Estimates from a network trained on simulations for materials that may not exist.

* a-Si0.67Al0.18Y0.15O0.42N0.94: ML-r2SCAN+rVV10 (remark: a learned potential made the glass) tensile modulus 181 GPa
* In13Al16 (I-43m), (110)-oriented surface: ML-DFT (r2SCAN) surface energy γ 0.54 J/m²